| Formula | Space group | Case | Method | Remark | Result |
|---|---|---|---|---|---|
| a-Si₀.₈₃Y₀.₁₄Al₀.₀₃O₁.₃₂₂N₀.₃₉₅ | - | - | ML-r²SCAN | a learned potential made the glass | estimated Eg including tail states 3.74 eV |
| (100)-oriented Nb₂O₅ surface | Fm3̄m | - | ML-r²SCAN | - | valence band maximum below the vacuum level 7.30 eV |
| Ag (001)/scheelite-type CaWO₄ (001) interface | - | - | ML-r²SCAN+rVV10 | this method failed a lab check | ideal work of separation (W_sep) 0.47 J m⁻² |
| P41212 TeO2(101) on Fm-3m NbN(100) | - | - | ML-r²SCAN+rVV10 | this method failed a lab check | separation work 1.57 J m⁻² |
| ordered CdTe₀.₅S₀.₅ | P4̄m2 | - | ML-r²SCAN | - | estimated energy gap 0.92 eV |
| (001)-oriented SrRh₂Bi₂ surface | P4/nmm | - | ML-r²SCAN | - | work function 3.16 eV |
| NbRu on amorphous SiO₂ | - | - | ML-r²SCAN | a learned potential made the glass | work of separation W_sep without relaxation 1.66 J m⁻² |
| interface between TiB₂ and BeTe (001) | - | - | ML-r²SCAN with HSE06 band edges | this method failed a lab check | Ec − EF at the interface 1.46 eV |
| Ga9Al27As18TeSe17 | Pmm2 | (100) surface | ML-r²SCAN | - | valence band maximum below the vacuum level 5.19 eV |
| SrBrF5 | P-1 | - | ML-PBE0 | - | total (electronic + ionic) dielectric constant 6.44 |
| Pt (100)/In₄Sn₃O₁₂ (001) stack | - | - | ML-r²SCAN+rVV10 with HSE06 band edges | this method failed a lab check | Ec − EF at the interface 0.13 eV |
| (010)-oriented Sb₃SBr₇ surface | Cm | - | ML-r²SCAN+rVV10 | - | surface energy per unit area 0.19 J m⁻² |